crystal & symmetry & theory & interband imaginary permittivity ε″ at 5 eV \\
\hline
HfPd$_3$C & #221 & ML-DFT-r2SCAN & 9.5 \\
Mg4RhSi & P4/mcc & ML-DFT-r2SCAN & 4.71 \\
Ba$_3$PtZn & #11 & ML-DFT-r2SCAN & 3.61 \\
Co$_2$CuAl$_3$ & #164 & ML-DFT-r2SCAN & 10.0 \\
Au$_3$Sn$_2$Bi$_2$ & #12 & ML-r2SCAN+rVV10 & 4.63 \\
Zn$_2$Mg$_2$Pd$_3$ & #166 & ML-DFT-r2SCAN & 4.73 \\
Mg$_4$In$_3$Ga & #123 & ML-DFT-r2SCAN & 1.31 \\
HfGa$_2$Zn & #107 & ML-DFT-r2SCAN & 11.2 \\
Ta3O2Pd & P4/mmm & ML-DFT-r2SCAN & 7.71 \\
Ca$_2$MgN$_3$Os$_4$ & #115 & ML-DFT-r2SCAN & 5.47 \\
K$_3$BaSrLa$_4$Pd$_3$ & #2 & ML-DFT-r2SCAN & 2.78 \\
NbCuV & #194 & ML-DFT-r2SCAN & 9.9 \\
SrRuZn & #62 & ML-DFT-r2SCAN & 3.94 \\
Pd$_9$AlSn$_2$ & #123 & ML-DFT-r2SCAN & 5.73 \\
Mg$_2$Ta$_7$Ga$_5$ & #7 & ML-DFT-r2SCAN & 10.7 \\
Eu$_2$Sc$_3$Zn$_7$Si$_3$Ag$_3$ & #8 & ML-DFT-r2SCAN & 7.97 \\
La$_3$Ag$_2$Sn$_4$ & #12 & ML-DFT-r2SCAN & 7.58 \\
Ba2La4Y12Al3Cu9 & Amm2 & ML-DFT-r2SCAN & 5.35 \\
Y4PdAl12 & Im-3m & ML-DFT-r2SCAN & 8.32 \\
Mg4Zn2FePdRh2 & P63/mmc & ML-DFT-r2SCAN & 5.09 \\
Ba$_3$PdAl$_2$C & #189 & ML-DFT-r2SCAN & 4.06 \\
Y$_8$AsTe$_4$Se$_3$ & #166 & ML-r2SCAN+rVV10 & 8.8 \\
Sr$_4$Ti$_3$CrN$_8$ & #44 & ML-DFT-r2SCAN & 6.17 \\
TaRh$_2$Pt$_4$ & #12 & ML-DFT-r2SCAN & 7.50 \\
PtAg$_2$Ga$_5$ & #139 & ML-DFT-r2SCAN & 5.31 \\
Sc3Co4Cr4 & Immm & ML-DFT-r2SCAN & 7.50 \\
Y$_2$IrPdCu$_2$Ga$_2$ & #115 & ML-DFT-r2SCAN & 8.5 \\
HfZr$_2$TaSn$_5$Sb$_3$ & #81 & ML-DFT-r2SCAN & 13.3 \\
Ru$_2$NiIr & #119 & ML-DFT-r2SCAN & 6.31 \\
ScFe2IrC & I-43m & ML-DFT-r2SCAN & 9.7 \\
BaAc$_9$Ge$_2$Se$_8$ & #129 & ML-DFT-r2SCAN & 6.37 \\
Ca4Si3TePd4 & F-43m & ML-DFT-r2SCAN & 6.36 \\